Machine-learning estimates, not calculations

ML-predicted r2SCAN+rVV10 predicts that a film of NdGa2(10-12) (P6/mmm) on Zr(0001) (P63/mmc) has an interfacial work of separation of 2.81 J m⁻².

ML-predicted r2SCAN+rVV10 predicts that a film of Pt(111) (Fm-3m) on TlF(100) (Pbcm) (remark: this method failed a lab check: work of separation) has an interfacial work of separation of 1.04 J m⁻².

ML-predicted r2SCAN+rVV10 gives a film of TiO(201) (C2/m) on LaGa2(10-12) (P6/mmm) an interfacial work of separation of 2.35 J m⁻².

ML-predicted r2SCAN+rVV10 gives a film of Ag(110) (Fm-3m) on Nb2C(011) (Pnma) an interfacial work of separation of 2.38 J m⁻².

ML-predicted r2SCAN+rVV10 predicts that Sn(100) on a LiYF4(101) (scheelite type) substrate (remark: this method failed a lab check: a work of adhesion's change between two substrates) has an interfacial work of separation of 0.28 J m⁻².

ML-predicted r2SCAN+rVV10 predicts that Cu3Au(111) on a N-ended Ti3AlN(111) (antiperovskite type) substrate (remark: this method has passed no lab check, and failed one on pairs that react) has an interfacial work of separation of 2.48 J m⁻².

ML-predicted r2SCAN+rVV10 predicts that Ir(111) on a W-ended W2B(001) (CuAl2 type) substrate (remark: this method has passed no lab check, and failed one on pairs that react) has an interfacial work of separation of 6.28 J m⁻².

ML-predicted r2SCAN+rVV10 gives a film of MgTe2(100) (Pa-3) on MnF2(100) (P42/mnm) an interfacial work of separation of 0.7 J m⁻².